According to ML-r2SCAN, V15NiC8 in P-42m has a K0 of 256 GPa.
According to ML-HSE06, amorphous As43Ge12Te30Se15 (remark: a learned potential made the glass) has an estimated band gap (tail states excluded) of 1.57 eV.
At the ML-r2SCAN level, CrMn2Fe in Pbam, #55 shows a Drude plasma energy ħΩ_p of 3.01 eV.
At the ML-r2SCAN+rVV10 level, Na4P2Se6 in P2_1/c, #14 shows an electron effective mass of 0.93 m_0.
According to ML-r2SCAN, an amorphous SiO2/HfO2 stack with an oxide layer whose cations are 50% actinium and 50% tin (remark: a learned potential made the glass; this method failed a lab check; the HfO2 is largely crystalline) has a gate threshold voltage shift of -0.401 V.
At the ML-r2SCAN level, a dilute Mn solute in body-centered cubic Sr shows a dissolution energy from the elemental solute of 0.94 eV.
At the ML-r2SCAN+rVV10 with HSE06 band edges level, monolayer BiOBr on Pd(111) (remark: this method failed a lab check) shows a barrier height ΦBn of -0.18 eV.
According to ML-r2SCAN, Cs3CdTe3 in C2/m, #12 has an effective mass of holes of 1.89 m_0.
According to ML-r2SCAN, FeNbHf amorphous alloy (atomic ratio Fe:Nb:Hf = 71:15:14) (remark: a learned potential made the glass) has a mass density of 9.29 g/cm3.
According to ML-HSE06 + SOC, an In0.6875Ga0.3125As0.3125P0.6875/AlAs heterostructure (substrate: In0.25Ga0.75As(001)) (remark: this method failed a lab check) has a valence band lineup (first layer measured from the second layer) of 0.24 eV.
According to ML-r2SCAN with HSE06 band edges, Sr incorporated on the Zn sublattice in ordered Cd0.25Zn0.75Se in P-43m, #215 (under the most favorable growth conditions for the defect) (remark: further charges may be stable) has an E_form (EF at midgap) of 1.41 eV.
According to ML-r2SCAN with HSE06's shift, a-Te–Nb–Ge–Bi–O (16.4 at.% Te, 8.7 at.% Nb, 5.5 at.% Ge, 1.6 at.% Bi and 67.8 at.% O) (remark: a learned potential made the glass; this method failed a lab check) has an estimated Eg (Tauc) of 3.74 eV.
According to ML-r2SCAN, a neutral Sc vacancy in YScO3 in P6_3cm, #185 (scandium chemical potential at its upper limit) has a ΔEf of 13.34 eV.
At the ML-HSE06 level, the (110) Ag3BiF12 surface in P-1, #2 (from the bulk band edges) shows a valence band maximum below the vacuum level of 9.78 eV.
According to ML-r2SCAN+rVV10, Ir(111) on top of B-terminated aluminium diboride-type HfB2(0001) (remark: this method failed a lab check) has a work of separation of 4.85 J/m2.
According to ML-r2SCAN+rVV10, DyCBr in C2/m, #12 has a Drude plasma energy ħΩ_p of 3.40 eV.